Estimates for ideal, clean interfaces

Compound & Functional & Separation work [J m-2] \\
\hline
P21/c Pt5Se4(001) on Pm-3m YMg(110) & surrogate r2SCAN+rVV10 & 2.95 \\